ZrTa2 [I4/mmm] / ML-DFT (PBEsol) / shear modulus: 42.4 GPa
Rh [Fm-3m], dilute Ru solute / ML-r2SCAN meta-GGA / heat of solution from its element: 0.11 eV
1T-Ta2OS2 bilayer / ML-r²SCAN+rVV10 (remark: this method failed a lab check) / work of separation: 0.373 J/m²
monolayer WSi2N4 on TiC(100) / ML-r²SCAN+rVV10 / unrelaxed work of separation: 0.40 J/m²
Be24Ge3BIr4 (210) surface [P-43m] / ML-r²SCAN+rVV10 / work function: 4.55 eV
amorphous Lu0.8Si0.2O0.97N0.42 on 4H-SiC / ML-r²SCAN with hybrid band edges (remark: a learned potential made the glass; this method failed a lab check) / electron barrier: 0.32 eV
AgInMo2O8 [P2/c], O vacancy / ML-r²SCAN with HSE06 band edges (remark: further charges may be stable) / transition level above valence band (+1/0): 2.39 eV
Bi2Ge3O9 [P63/m], at T = 300 K / ML-r2SCAN meta-GGA / isotopically pure lattice thermal conductivity: 1.33 W/(m K)
monolayer h-BN on Ag(110) / ML-r²SCAN+rVV10 / unrelaxed work of separation: 0.39 J/m²
BaNi3W2O6F8 [P-1] / ML-r2SCAN meta-GGA / bulk modulus: 83 GPa
BaCoO2 [C2/m], V_O center / ML-HSE06 hybrid DFT (remark: further charges may be stable) / transition level above valence band (0/-1): 2.68 eV
Fe2VGa [Fm-3m], Ga and V on each other's sites, charge: 0 / ML-r2SCAN meta-GGA / energy to exchange two nearby atoms: 0.96 eV
SO2 [C2/c], (10-1) surface / ML-r²SCAN+rVV10 / ionization potential: 7.56 eV
Sb [R-3m], dilute Nd solute / ML-r²SCAN+rVV10 / heat of solution from its element: -1.12 eV
BiInSn2Se5 [Cmc21] / ML-r²SCAN+rVV10 / estimated band gap: 1.02 eV
Tl16O23 [P1] / ML-HSE06 hybrid DFT / estimated band gap: 0.49 eV